Estimated by a model fitted to DFT

2H-MoS2, complex of hafnium replacing a molybdenum atom and a hydrogen interstitial | ML-estimated HSE06 | binding energy for Hf_Mo(-1) + H_i(+1) → Hf_Mo–H_i(0) 0.78 eV
diamond cubic Si (space group Fd-3m), nearest-neighbour configuration of Cr at a site normally held by Si and a single Ge atom replacing Si | estimated HSE06 | binding energy (attraction positive) for Cr_Si(+2) + Ge_Si(0) → Cr_Si–Ge_Si(+2) 0.12 eV
TiO2, Ga on O moving with a neighbouring V_O [+1], anatase | ML-predicted r2SCAN | migration barrier 2.35 eV
rock-salt MgO, nearest-neighbour pair of Sr occupying one Mg site and a single Zn atom replacing Mg | ML-HSE06 | fixed-charge binding energy (q = +2) 0.08 eV
monoclinic HfO2, extra, interstitial Co atom beside Sc replacing a Hf atom | ML-predicted HSE06 (remark: shallow levels aren't counted) | transition level for -1/-2 relative to the VBM 5.3 eV
wurtzite AlN, arsenic substituting for nitrogen paired with magnesium on the aluminum site | estimated HSE06 | stabilization energy of the pair in As_N(+3) + Mg_Al(0) + h⁺ → As_N–Mg_Al(+4) 2.75 eV
Hf0.5Zr0.5O2 in hafnia's polar orthorhombic form, with Hf and Zr in alternate (001) planes, La in place of one Zr atom paired with interstitial Co | surrogate HSE06 | binding energy at E_F = mid-gap 0.48 eV
zinc-blende InP, F_P-P_In pair | ML-HSE06 | binding energy of the complex formed via F_P(0) + P_In(+1) → F_P–P_In(+1) 1.77 eV
CuAu-I ordered InGaAs2 (space group P-4m2), Te on the As site next to an extra, interstitial H atom, an ordered alloy | estimated HSE06 | neutral binding energy -0.19 eV
bixbyite In2O3 (space group Ia-3), nearest-neighbour pair of a single Be atom replacing In and Zr occupying one In site | ML-predicted HSE06 | charge-neutral pair binding energy 1.99 eV
θ-Al2O3, Hf atom occupying an Al site next to P on the O site | estimated HSE06 (remark: shallow levels aren't counted) | transition level above valence band (-1/-2) 6.13 eV
4H-SiC, Mg occupying one C site and an extra H atom between lattice sites side by side | estimated HSE06 (remark: shallow levels aren't counted) | E(+1/0) − E_VBM 1.07 eV